A fitted model's guesses.

## PdAu₆Sb (P1, No. 1)
ML-DFT (r2SCAN) results
states at Fermi level with spin-orbit coupling: 0.319 per eV per atom

## Y₃CaZn₈ (R3m, No. 160)
ML-DFT (r2SCAN) results
interband ε2 (0.75 eV): 64